Compound & Space group & Theory & Remark & Result \\
\hline
orthorhombic NbCaO2N & Pmc2_1, #26 & ML-r2SCAN meta-GGA & - & r2SCAN electronic dielectric constant 6.46 \\
La2Mg4ScZn3Si & R3m & ML-r2SCAN meta-GGA & - & ħω_p 3.01 eV \\
bilayer CuInP2Se6 & - & ML-r2SCAN+rVV10 & this method failed a lab check & work of separation 0.277 J/m2 \\
ScGeF7 & Imma & ML-HSE06 hybrid DFT & - & predicted energy band gap 7.93 eV \\
melt-quenched amorphous As36Se20S44 & - & ML-r2SCAN+rVV10 & a learned potential made the glass & density (d) 3.45 g/cm3 \\
monoclinic Ni2GaAlO5 & P2_1/m, #11 & ML-r2SCAN meta-GGA & - & static dielectric constant κ 9.7 \\
β-Al0.75In0.5Ga0.75O3/β-Ga2O3 heterostructure, strained to β-Al1.25In0.5Ga0.25O3 (−201) & - & an ML model of a dielectric-dependent hybrid+SOC & this method failed a lab check & valence band offset (first layer relative to the second layer) 0.26 eV \\
melt-quenched amorphous Ag34As39S27 & - & ML-r2SCAN+rVV10 & a learned potential made the glass & density (d) 5.85 g/cm3 \\
tetragonal Zn2GeTe4 & I-4, #82 & ML-HSE06 hybrid DFT & - & predicted energy band gap 0.89 eV \\
triclinic C13H7CdNO5 & P1, #1 & ML-r2SCAN+rVV10 & - & average electron effective mass 7.7 mₑ \\
a-ZrO2 with a largely disordered Ba3Ir overlayer & - & ML-r2SCAN meta-GGA & a learned potential made the glass & unrelaxed W_sep 3.02 J/m2 \\
melt-quenched amorphous Si13As27S60 & - & ML-r2SCAN+rVV10 & a learned potential made the glass & E_form -0.29 eV atom⁻¹ \\
melt-quenched amorphous Fe52Nb7B41 & - & ML-r2SCAN meta-GGA & a learned potential made the glass; the modulus is about 15% above a fully relaxed glass's & elastic modulus (E) 226 GPa \\
crystalline Ir3Ru on amorphous Al2O3 with 4.5 O/nm² between them & - & ML-r2SCAN meta-GGA & a learned potential made the glass & unrelaxed W_sep 1.45 J/m2 \\
triclinic C10H10I6Hf2O2U & P-1, #2 & ML-r2SCAN+rVV10 & - & shear modulus 6.0 GPa \\
(11-20)-oriented trigonal BiZr6Rb29N4 surface & P3m1, #156 & ML-RPBE & - & RPBE ΔE_ads(*O) -1.45 eV \\